ML estimates for possibly hypothetical materials (not simulated directly).

ML-DFT-r2SCAN run on SrBa2MoN4 (#61) finished: hole mass (along c) = 8 m_e
ML-r2SCAN+U run on Sr3Fe2HgO9 (P4/mmm) finished: permittivity at 633 nm (ε2) = 5
ML-r2SCAN+rVV10 run on BaGa2Te2Se2 (#66) finished: electron mass (along c) = 0.3 m_e
ML-r2SCAN shifted to the HSE06 gap+SOC run on KLiScBr5 (#15) finished: predicted onset above band gap = 0.12 eV
ML-HSE06+D3 run on HgZn5Se3S3 (#25) finished: density = 5.6 g/cm³
ML-DFT-r2SCAN run on LiHgRhF6 (P-31c) finished: hole mass (in the ab plane) = 11 m_e
ML-r2SCAN+rVV10 with HSE06 band edges run on tetragonal AlGaAs2(100) [zincblende (110)] on cubic PbTe(100) finished: conduction offset (film less substrate) = 1.3 eV
ML-r2SCAN+SOC run on Hg3As2Se8 (#14) finished: r2SCAN gap with the coupling = 1.0 eV
ML-r2SCAN+U shifted to the HSE06 gap run on K3Dy(OH)6 (#8) finished: refractive index at 589 nm (along c) = 1.6
ML-DFT-r2SCAN run on Li2Ta3Te6 (#155) finished: universal anisotropy index = 0.5
ML-r2SCAN+rVV10 run on Sc2NbSn2Bi3 (#129) finished: reflectance (650 nm) = 57 %
ML-DFT-r2SCAN run on Sc7Pt5 (#12) finished: volume = 20 Å³ per atom